Surrogate-model predictions

Formula  Functional  Work of separation [J/m²]
hexagonal TiB2(0001)/tetragonal CoSn2(100) junction  surrogate r2SCAN+rVV10  3.1